Rough figures, taken from calculations and perturbed at random

{"formula": "ZnSe", "sg": "F-43m", "case": "S migration by the interstitial mechanism, zinc-blende, charge 0", "xc": "approximate DFT-r2SCAN", "migration energy (Em) for three-dimensional transport [eV]": 0.52}
{"formula": "ZnO", "case": "migration of the Be_{Zn}–V_{Zn} pair, q=-2", "xc": "approximate DFT-r2SCAN", "migration energy (Em) for three-dimensional transport [eV]": 1.98}
{"formula": "GeO2", "sg": "P3121", "case": "P migration by the interstitial mechanism, α-quartz, charge -1", "xc": "approximate DFT-r2SCAN", "remark": "In r2SCAN a form with the displaced host atom further from the guest, or the host further rearranged, lies up to 0.3 eV below the lowest compact form", "migration energy (Em) for three-dimensional transport [eV]": 1.62}
{"formula": "zircon-type ZrSiO4", "case": "interstitial vanadium diffusion, q=+2, unpaired electrons: 3", "xc": "approximate DFT-r2SCAN", "energy barrier for migration along [0 0 1] [eV]": 1.21}
{"formula": "cuprite Cu2O", "case": "interstitial Li diffusion, q=+1", "xc": "approximate DFT-HSE06", "migration energy (Em) for three-dimensional transport [eV]": 0.23}
{"formula": "ordered ferroelectric Hf0.5Zr0.5O2", "case": "interstitial Ta diffusion, q=+5", "xc": "approximate DFT-r2SCAN", "remark": "The r2SCAN search in the smaller supercell gave a path whose top lies 0.3 eV above this path's highest saddle in that same cell; r2SCAN's barrier changed by -0.65 eV from the smaller supercell to the larger, so it may not be converged in the cell's size", "energy barrier for migration along [1 0 -1] [eV]": 2.27}
{"formula": "GaAs", "case": "interstitial Au diffusion, q=+1", "xc": "approximate DFT-HSE06", "migration energy (Em) for three-dimensional transport [eV]": 0.3}
{"formula": "zinc-blende BN", "case": "migration of the Fe_{B}–V_{B} pair, q=-3, unpaired electrons: 1", "xc": "approximate DFT-r2SCAN", "migration energy (Em) for three-dimensional transport [eV]": 4.81}
{"formula": "α-quartz SiO2", "case": "migration of the S_{O}–V_{O} pair, q=0", "xc": "approximate DFT-r2SCAN", "remark": "At the highest saddle the closed shell isn't the lowest electronic state", "energy barrier for migration along [0 0 1] [eV]": 5.03}
{"formula": "Al", "case": "migration of the Sn_{Al}–V_{Al} pair", "xc": "approximate DFT-r2SCAN", "migration energy (Em) for three-dimensional transport [eV]": 1.13}
{"formula": "ordered zinc-blende In0.5Ga0.5As", "case": "migration of the Te_{As}–V_{As} pair, q=+2", "xc": "approximate DFT-r2SCAN", "remark": "The guest and the vacancy have formal charges of one sign, so they may repel, and be kept together only by the definition; In r2SCAN, at the highest saddle, a mostly filled level lies 0.22 eV above the host's conduction edge, so with that method's gap the defect may not hold this charge there", "(0 0 1) in-plane migration barrier [eV]": 2.36}
{"formula": "β-Si3N4", "case": "interstitial As diffusion, q=-1", "xc": "approximate DFT-r2SCAN", "energy barrier for migration along [0 0 1] [eV]": 0.11}
{"formula": "rhombohedral AlLaO3", "case": "interstitial Mg diffusion, q=+2", "xc": "approximate DFT-HSE06", "remark": "2 of the search's elastic bands or relaxations gave no result, which could hide a lower path", "migration energy (Em) for three-dimensional transport [eV]": 0.91}
{"formula": "Y2O3", "sg": "Ia-3", "case": "Ge migration by the vacancy mechanism, bixbyite, on Y's site, paired with a vacancy of Y, charge -2", "xc": "approximate DFT-HSE06", "migration energy (Em) for three-dimensional transport [eV]": 2.74}
{"formula": "polar orthorhombic HfO2", "case": "interstitial W diffusion, q=+2", "xc": "approximate DFT-HSE06", "energy barrier for migration along [1 0 0] [eV]": 2.59}
{"formula": "rhombohedral TaLiO3", "case": "interstitial Co diffusion, q=+3", "xc": "approximate DFT-r2SCAN", "remark": "At the highest saddle the closed shell isn't the lowest electronic state; If the spin changes on the way, to 2 unpaired electrons, the barrier in r2SCAN could be as low as 1.93 eV; If the spin changes on the way, to 2 unpaired electrons, the barrier in HSE06 could be as low as 1.76 eV; If the spin changes on the way, to 4 unpaired electrons, the barrier in r2SCAN in the smaller cell could be as low as 2.35 eV", "migration energy (Em) for three-dimensional transport [eV]": 3.22}